A machine-learned model estimated all of the following values to approximate the stated functional; they are not calculations or measurements. Some random noise has been added.

According to ML-estimated r2SCAN meta-GGA, the segregation energy (negative when the best interface site is more stable than a site inside the semiconductor) for Bi on the Si sublattice at the interface of silicon (100) with an overlayer of Hf3Ge2 (remark: an idealized interface) equals -1.27 eV.
If you need the E_bind for neutral defects (positive if bound) for the Fe_B–Oᵢ complex in cubic boron arsenide (#216), ML-estimated HSE06 hybrid DFT gives about 0.85 eV.
Based on ML-estimated r2SCAN meta-GGA, the segregation energy (minimum dopant energy over interface sites minus its energy within the semiconductor) for Zn at an interstitial site at an interface site in the Ta0.7Ga0.3O2.2/silicon (100) stack (remark: an idealized interface; a learned potential made the glass) is estimated at about -1.4 eV.
What does ML-estimated r2SCAN meta-GGA give for the relaxed adhesion energy (work per area to split the interface, minimized over which surface keeps the impurity) of a layer of silver (001) on a substrate of corundum-structured alumina (0001) with a sheet density of 4.1e14 O atoms per cm² sandwiched between them (remark: not checked against measurements)? about 1.2 J/m^2.
In ML-estimated HSE06 hybrid DFT, the pairing energy (neutral defects, positive if bound) associated with the Ta_{i}–Re_{Ge} center in germanium is 2.2 eV.
Based on ML-estimated r2SCAN meta-GGA, the separation energy per unit area (after relaxation, impurity kept on the side that minimizes the energy) for Al3Sc (111) deposited over N at 8.7 atoms per nm² on C49-structured titanium disilicide (111) (remark: not checked against measurements) is estimated at 1.0 J/m^2.
ML-estimated HSE06 hybrid DFT E_bind (neutral defects, energy cost of separating the pair) for the Au–W complex (Au_Ge–W_i) in diamond-cubic Ge (Fd-3m, cubic): 1.7 eV.
For the C_Ge substitutional defect at the plane of contact between lithium (bcc) and germanium (110) (remark: an idealized interface), we find the ML-estimated r2SCAN meta-GGA interface segregation energy (lowest-energy interface site minus semiconductor bulk site) to be -0.9 eV.
For reference, the ML-estimated r2SCAN meta-GGA work of separation for the silver (111)/C49-structured titanium disilicide (111) interface with 1.2e15 atoms/cm² of B (remark: not checked against measurements) is about 1.1 J/m^2.
With exchange and correlation described by ML-estimated r2SCAN meta-GGA, the solute segregation energy (energy with the dopant at its preferred interface site less that with it in the semiconductor) for an interface between ScPt3 and silicon (111) containing a substitutional Bi atom (remark: an idealized interface) is -1.1 eV.
If ML-estimated HSE06 hybrid DFT is used for Pt on Si's site next to interstitial F in HfSiO4 (I41/amd), the resulting E_bind (> 0 is attractive) for neutral pair from neutral constituents is about 2.1 eV.
Evaluating the work of separation (relaxed separated slabs minus the joined interface, per unit area, with the impurity on its preferred side) for a film of cobalt (0001) on dimolybdenum carbide (101) with B at a dose of 1.4e15 cm^-2 at the interface (remark: this method has passed no lab check, and failed one on pairs that react) with ML-estimated r²SCAN+rVV10 gives 4.2 J/m^2.
ML-estimated r2SCAN meta-GGA predicts the interfacial segregation energy (energy at the preferred interface site, taking the semiconductor interior as zero) for Ga at a site normally held by Si sitting between the hafnium nitride film and the silicon (100) surface (remark: an idealized interface) to be -0.76 eV.
For the binding energy (positive if they attract) (between neutral defects) for a B–B defect pair (B_i–B_In) in CuAu-I ordered In0.5Ga0.5As (long-range-ordered alloy), the ML-estimated HSE06 hybrid DFT value is 2.24 eV.
Next is the nickel (111)/corundum-structured gallium oxide (0001) stack with 6.2 atoms/nm² of S between the layers (remark: this method failed a lab check: a work of adhesion's change between two substrates), where ML-estimated r²SCAN+rVV10 puts the relaxed work of separation (cost per unit area of detaching the film, with the impurity on the more favourable face) at 0.40 J/m^2.
Property: binding energy (positive if they attract) (between neutral defects); system: S on O's site next to interstitial Ti in HfZrO4 (Pc, an ordered alloy); ML-estimated HSE06 hybrid DFT value: 0.68 eV.
The entry for Ag on Si's site next to Sr on Si's site in zinc-blende SiGe (F-43m, an ordered alloy) records the ML-estimated HSE06 hybrid DFT binding energy (positive if they attract) (between neutral defects) as 0.9 eV.
For the complex formed by a substitutional As impurity at the O site and Al at an interstitial site in MgO, the binding energy (positive if they attract) (between neutral defects) at the ML-estimated HSE06 hybrid DFT level of theory is 5.85 eV.
